Estimates, from a fitted model

# ML-estimated coefficient of thermal expansion [10⁻⁶/K]; ML-estimated formation enthalpy [eV/at.]; ML-estimated thermal conductivity [W/m·K]
TaRbO5F3 = 30.5 -2.00 0.96
Lu4Zr3O12 = 8.7 -3.87 2.22
Re0.8Mn0.2 = 7.6 -0.01 26.9
Mn1.02Cd1.98TeO6 = 9.6 -1.55 3.35
Mo2ErNaO8 = 11.7 -2.52 2.76
ErAgO2 = 4.8 -2.52 5.8
W2Bi2Se9 = 12.5 -0.32 1.30
Ta0.6Zr0.4B1.92 = 6.4 -0.84 82
BaSiS3 = 15.9 -1.65 1.03
SnIn6Te10 = 13.1 -0.39 0.65
Bi10O24S3 = 12.7 -1.42 1.12
YB13 = 5.6 -0.27 84
CsTlSe (C2/m) = 28.3 -0.84 0.474
ReLi5P4 = 21.0 -0.61 3.34
SrV14Cr2 = 8.4 0.05 9.3
PbIn5.95Ga0.05Te10 = 13.6 -0.41 0.60
CeLiF4 = 15.2 -4.02 2.70
LuSmO3 (R-3c) = 7.9 -3.85 2.59
cubic Cu0.06Zn0.94O (Fm-3m) = 9.1 -1.71 8.3
Na4InAg9S8 = 23.7 -0.54 0.400
BaK0.5Li0.5F2.8O0.1 = 28.4 -3.71 1.85
SiNiO3 = 10.0 -2.38 7.1
Fe3Au = 12.3 0.08 22.6
Mg2Sb0.97Bi0.03 = 21.4 -0.39 2.89